Machine-learning estimates, not calculations

Task: estimate the ML-estimated r²SCAN+rVV10 result for P4/mmm CuAu(110) on Fddd TiSi2(010).
Answer: work of separation 2.8 J/m²

Task: estimate the ML-estimated r²SCAN+rVV10 result for barium oxide (100) [Fm3̄m] on a rubidium chloride (110) [Fm3̄m] substrate.
Answer: work of separation 0.3 J/m²

Q: What does ML-estimated r²SCAN+rVV10 give for lanthanum antimonide (100) [Fm3̄m] on a titanium aluminum carbide 312 (0001) [P6₃/mmc] substrate?
A: The work of separation is 2.3 J/m².

Task: estimate the ML-estimated r²SCAN+rVV10 result for ScPt(111) [Pm3̄m] on a Pt₃Si(110) [C2/m] substrate.
Answer: work of separation 3.7 J/m²

Q: What does ML-estimated r²SCAN+rVV10 give for Fm-3m YSe(100) on I4mm Pb2ZrTiO6(110) [perovskite (100)] (remark: this method failed a lab check: work of separation)?
A: The work of separation is 2.1 J/m².

Task: estimate the ML-estimated r²SCAN+rVV10 result for HoHg(111) [Pm3̄m] on a zinc telluride (100) [F4̄3m] substrate (remark: this method failed a lab check: work of separation).
Answer: work of separation 1.9 J/m²

Task: estimate the ML-estimated r²SCAN+rVV10 result for iron platinum (001) [P4/mmm] on a barium tungstate (001) [I4₁/a] substrate (remark: this method failed a lab check: work of separation).
Answer: work of separation 1.2 J/m²

Q: What does ML-estimated r²SCAN+rVV10 give for K₂PtS₂(011) [Immm] on a barium metasilicate (001) [P2₁2₁2₁] substrate?
A: The work of separation is 0.7 J/m².

Task: estimate the ML-estimated r²SCAN+rVV10 result for PrPt₂(111) [Fd3̄m] on a gallium phosphate (0001) [P3₁21] substrate (remark: this method failed a lab check: work of separation).
Answer: work of separation 3 J/m²

Q: What does ML-estimated r²SCAN+rVV10 give for SrGa₄(112) [I4/mmm] on a dirhodium phosphide (100) [Fm3̄m] substrate?
A: The work of separation is 3.7 J/m².

Q: What does ML-estimated r²SCAN+rVV10 give for Fd-3m MgSc2S4(110) on Pnma La2TiO5(001)?
A: The work of separation is 1.2 J/m².

Q: What does ML-estimated r²SCAN+rVV10 give for PtSn(101̄0) [P6₃/mmc] on a PdCoO₂(011̄2) [R3̄m] substrate?
A: The work of separation is 1.4 J/m².

Q: What does ML-estimated r²SCAN+rVV10 give for Zr₅Te₄(110) [I4/m] on an ErMg(100) [Pm3̄m] substrate?
A: The work of separation is 1.7 J/m².

Q: What does ML-estimated r²SCAN+rVV10 give for ruthenium(0001) [P6₃/mmc] on a beryllium sulfide (110) [F4̄3m] substrate (remark: this method failed a lab check: work of separation)?
A: The work of separation is 1.8 J/m².

Task: estimate the ML-estimated r²SCAN+rVV10 result for Fm-3m Pt(100) on Fm-3m NaF(100) (remark: this method failed a lab check: work of separation).
Answer: work of separation 0.4 J/m²

Q: What does ML-estimated r²SCAN+rVV10 give for ruthenium diboride (100) [Pmmn] on an In₆WO₁₂(0001) [R3̄] substrate (remark: this method failed a lab check: work of separation)?
A: The work of separation is 1.8 J/m².

Q: What does ML-estimated r²SCAN+rVV10 give for HoHg(100) [Pm3̄m] on a platinum(100) [Fm3̄m] substrate?
A: The work of separation is 5.2 J/m².

Q: What does ML-estimated r²SCAN+rVV10 give for Bi₂Te₂Se(0001) [R3̄m] on a BaCu₂Se₂(101) [Pnma] substrate?
A: The work of separation is 0.4 J/m².

Q: What does ML-estimated r²SCAN+rVV10 give for RbTbS₂(101̄4) [R3̄m] on a calcium iodide (0001) [P3̄m1] substrate?
A: The work of separation is 0.2 J/m².

Q: What does ML-estimated r²SCAN+rVV10 give for discandium carbide (011̄1) [P3̄m1] on a lead titanate (100) [P4mm] substrate (remark: this method failed a lab check: work of separation)?
A: The work of separation is 2.4 J/m².

Task: estimate the ML-estimated r²SCAN+rVV10 result for I4/mcm Nb5Si3(101) on Pnma K2SO4(100) (remark: this method failed a lab check: work of separation).
Answer: work of separation 0.8 J/m²

Task: estimate the ML-estimated r²SCAN+rVV10 result for TbZn(100) [Pm3̄m] on a BaHfN₂(001) [P4/nmm] substrate (remark: this method failed a lab check: work of separation).
Answer: work of separation 1.4 J/m²

Q: What does ML-estimated r²SCAN+rVV10 give for vanadium(100) [Im3̄m] on a titanium aluminide (110) [P4/mmm] substrate?
A: The work of separation is 3.7 J/m².

Q: What does ML-estimated r²SCAN+rVV10 give for lanthanum antimonide (100) [Fm3̄m] on a Ti₂GaC(101̄0) [P6₃/mmc] substrate?
A: The work of separation is 1.4 J/m².

Q: What does ML-estimated r²SCAN+rVV10 give for Cu₃Sn(100) [Pmmn] on a LaRh₂(111) [Fd3̄m] substrate?
A: The work of separation is 2.6 J/m².

Q: What does ML-estimated r²SCAN+rVV10 give for Mg₃NF₃(100) [Pm3̄m] on an Ag₂BaS₂(101̄1) [P3̄m1] substrate?
A: The work of separation is 0.8 J/m².

Task: estimate the ML-estimated r²SCAN+rVV10 result for hafnium nitride (100) [Fm3̄m] on a zinc oxide (101̄0) [P6₃mc] substrate (remark: this method failed a lab check: work of separation).
Answer: work of separation 2.3 J/m²

Task: estimate the ML-estimated r²SCAN+rVV10 result for Co₂MnSi(110) [Fm3̄m] on a BaNbO₃(100) [Pm3̄m] substrate.
Answer: work of separation 2.1 J/m²

Task: estimate the ML-estimated r²SCAN+rVV10 result for a film of Cu₃Au(111) on β-gallia-type alumina(100) (remark: this method failed a lab check: a work of adhesion's change between two substrates).
Answer: work of separation 0.6 J/m²

Task: estimate the ML-estimated r²SCAN+rVV10 result for tungsten disilicide (001) [I4/mmm] on a K₂Pt(111) [Fm3̄m] substrate (remark: this method failed a lab check: work of separation).
Answer: work of separation 1.9 J/m²

Q: What does ML-estimated r²SCAN+rVV10 give for AgLaOS(001) [P4/nmm] on an YCuS₂(100) [Pnma] substrate?
A: The work of separation is 1 J/m².

Q: What does ML-estimated r²SCAN+rVV10 give for P63/m Nb3Se4(10-10) on P-4m2 AlInAs2(112) [zincblende (110)] (remark: this method failed a lab check: work of separation)?
A: The work of separation is 0.9 J/m².